* Al₃CuPd₂Zr₃ in P6̄2m, no. 189: ML-r²SCAN interband part of Im ε(ω) at a photon energy of 1.25 eV 38
* Pt₂NiBa₂ in C2/c, no. 15: ML-r²SCAN interband part of Im ε(ω) at a photon energy of 1.25 eV 20
* Zn₄Mg₄Er₅ in I4/m, no. 87: ML-r²SCAN interband part of Im ε(ω) at a photon energy of 1.25 eV 32
* Sn₄Ir₅Zn₄ in R3m, no. 160: ML-r²SCAN interband part of Im ε(ω) at a photon energy of 1.25 eV 23
* PdGaBi3 in Ima2: ML-r2SCAN+rVV10 interband part of Im ε(ω) at a photon energy of 1.25 eV 50
* PtAg4Au3 in C2/m: ML-r²SCAN interband part of Im ε(ω) at a photon energy of 1.25 eV 13
* Co₃Sc₂B₂ in Cmmm, no. 65: ML-r²SCAN interband part of Im ε(ω) at a photon energy of 1.25 eV 28
* Sr₄Hf₂Sc₃Ge₃Pt₈ in P4̄m2, no. 115: ML-r²SCAN interband part of Im ε(ω) at a photon energy of 1.25 eV 19
* CuMg₂Ca₂ in Immm, no. 71: ML-r²SCAN interband part of Im ε(ω) at a photon energy of 1.25 eV 21
* ZrTi5In5Ga4 in P-6: ML-r²SCAN interband part of Im ε(ω) at a photon energy of 1.25 eV 30
* In₃TiLa₄ in P4/mmm, no. 123: ML-r²SCAN interband part of Im ε(ω) at a photon energy of 1.25 eV 35
* AuMgTe₂ in P4/nmm, no. 129: ML-r²SCAN interband part of Im ε(ω) at a photon energy of 1.25 eV 5.4
* GaFe6SiNiRu in R3m: ML-r²SCAN interband part of Im ε(ω) at a photon energy of 1.25 eV 32
* Y₃Sb₆Mo₅P₂ in Cm, no. 8: ML-r2SCAN+rVV10 interband part of Im ε(ω) at a photon energy of 1.25 eV 16
* O5Rh2Pt in I4/mmm: ML-r²SCAN interband part of Im ε(ω) at a photon energy of 1.25 eV 8
* In₃Au₂AgY₃ in P6̄2m, no. 189: ML-r²SCAN interband part of Im ε(ω) at a photon energy of 1.25 eV 39
* BiAu₃Te₂ in Immm, no. 71: ML-r2SCAN+rVV10 interband part of Im ε(ω) at a photon energy of 1.25 eV 32
* Sn2VRh3 in Immm: ML-r²SCAN interband part of Im ε(ω) at a photon energy of 1.25 eV 36
* YTeCuSi₂ in P4/nmm, no. 129: ML-r²SCAN interband part of Im ε(ω) at a photon energy of 1.25 eV 19
* Mo₃ZnTa₆ in Cm, no. 8: ML-r²SCAN interband part of Im ε(ω) at a photon energy of 1.25 eV 41
* Rh4PtSn7 in P-3m1: ML-r²SCAN interband part of Im ε(ω) at a photon energy of 1.25 eV 18
* Ga₈Ag₃Tb₃ in Pmc2₁, no. 26: ML-r²SCAN interband part of Im ε(ω) at a photon energy of 1.25 eV 39
* Cu₂VNbGe₂Sb₂ in P2₁/m, no. 11: ML-r²SCAN interband part of Im ε(ω) at a photon energy of 1.25 eV 27
* Cu₃Co₃Fe₆GaAl₃ in P3m1, no. 156: ML-r²SCAN interband part of Im ε(ω) at a photon energy of 1.25 eV 22